Estimated by a model fitted to DFT

CaF2 (space group Fm-3m), La migration by the interstitial mechanism, fluorite-type, charge +3 by ML-estimated r²SCAN → migration barrier 2.75 eV
ZnTe (space group F-43m), vanadium migration by the interstitial mechanism, zinc-blende, charge +3 by ML-r²SCAN → migration barrier 1.27 eV
AlAs (space group F$\bar{4}$3m), migration of the Ge interstitial, zinc-blende, neutral charge state by estimated r²SCAN → migration barrier 0.78 eV
ZnSe (space group F-43m), W migration by the interstitial mechanism, zinc-blende, charge 0 by ML-r²SCAN → migration barrier 1.06 eV
TiO$_{2}$ (space group I4$_{1}$/amd), migration of the Ta interstitial, anatase, 5+ charge state by estimated r²SCAN → migration barrier 2.31 eV
BeO (space group P63mc), F migration by the vacancy mechanism, wurtzite, on O's site, paired with a vacancy of O, charge +1 by estimated HSE → migration barrier 4.83 eV
Al$_{2}$O$_{3}$ (space group R$\bar{3}$c), V$_\text{Al}$-mediated W$_\text{Al}$ diffusion, corundum, neutral charge state by ML-r²SCAN → migration barrier 3.01 eV
InGaAs$_{2}$ (space group P$\bar{4}$m2), migration of the Si interstitial, ordered zinc-blende, neutral charge state by ML-estimated r²SCAN → migration barrier 0.66 eV
In$_{2}$O$_{3}$ (space group Ia$\bar{3}$), migration of the Y interstitial, bixbyite, 3+ charge state by ML-estimated HSE → migration barrier 1.68 eV
Ga$_{2}$O$_{3}$ (space group C2/m), V$_\text{O}$-mediated C$_\text{O}$ diffusion, β-phase, 2- charge state by ML-predicted r²SCAN → migration barrier 3.57 eV
C (space group Fd-3m), Se migration by the interstitial mechanism, diamond-cubic, charge 0 by estimated r²SCAN → migration barrier 5.12 eV
GaP (space group F-43m), Pt migration by the interstitial mechanism, zinc-blende, charge 0 by ML-HSE → migration barrier 0.69 eV